Estimates, from a fitted model

# ML-estimated band-gap energy [eV]; ML-estimated formation enthalpy [eV per atom]
EuRbTe$_{3}$O$_{8}$: 2.37 -1.80
GaS0.7Se0.3: 2.42 -1.02
Cu$_{2}$ZnSn$_{0.99}$Hf$_{0.01}$Se$_{4}$: 1.02 -0.50
Ba2Cu2Zr0.92V0.08Se5 (C2/m): 1.06 -1.45
K0.6Tl0.4Sn2I5: 2.05 -0.69
Rb$_{0.04}$Tl$_{4}$Hg$_{3}$Sb$_{1.96}$As$_{8}$S$_{20}$ (Aea2): 1.91 -0.24
Sc$_{0.88}$Ga$_{0.12}$N: 1.63 -1.92
B3CsP2S10: 3.46 -0.62
Zn$_{0.2}$Ba$_{0.8}$Se (P6$_{3}$mc): 2.84 -2.00
Sn$_{0.7}$Ge$_{0.3}$I$_{4}$ (Pa$\bar{3}$): 1.92 -0.37
CsIn$_{2}$S$_{4}$: 2.56 -0.97
PrNaS$_{2}$: 3.33 -2.05
Ag$_{3}$SBr$_{0.43}$I$_{0.57}$: 1.01 -0.22
Ag0.5Na0.5IrO2 (R-3m): 1.36 -0.89
K$_{2}$In$_{2}$GeS$_{4.8}$O$_{1.2}$: 3.10 -1.15
Cd$_{2}$ZnTe$_{3}$: 1.75 -0.53
HfAgY$_{3}$S$_{7}$: 2.19 -1.94
NiCr$_{2}$BaO$_{5}$: 1.77 -2.31
InScTe6Fe2: 0.27 -0.51
AgLaBaS$_{3}$: 2.67 -1.91
Mo$_{5}$Cs$_{4}$As$_{2}$O$_{22}$: 3.30 -2.01
FeLiBr$_{2}$O$_{7}$: 2.50 -0.65
Ga$_{3.4}$Al$_{0.6}$Cu$_{2}$Te$_{7}$: 1.19 -0.41
HgCsSb: 0.48 -0.41
Sn$_{0.92}$Ge$_{0.08}$Se: 0.84 -0.43
Rb$_{3.98}$Na$_{0.02}$SnBa$_{4}$O$_{12}$: 3.51 -1.97
Cs1.95Rb0.05NaHoCl6: 7.03 -2.50
IrRb$_{2}$Br$_{6}$ (Fm$\bar{3}$m): 1.49 -1.16
ZrK$_{2}$TeO$_{6}$ (R3): 3.66 -2.35
In$_{10}$Li$_{3}$K$_{3}$O$_{12}$F$_{12}$: 4.55 -2.41
AsOsSe: 0.99 -0.36
EuZn$_{1.9}$Cd$_{0.1}$P$_{2}$: 1.29 -0.87